Neural-network predictions for known or invented materials (not calculations)

ML-r2SCAN gives a film of MgCu₂ on CdTe (110) an interfacial energy of 0.3 J/m^2.
ML-r2SCAN gives a film of RhGa on AlGaAs₂ (001) an interfacial energy of 1.0 J/m^2.
ML-r2SCAN predicts that a film of NiZn on 6H-SiC (0001) has an interfacial energy of 1.3 J/m^2.
ML-r2SCAN predicts that a film of BaGe on CdZnTe₂ (001) has an interfacial energy of -1.2 J/m^2.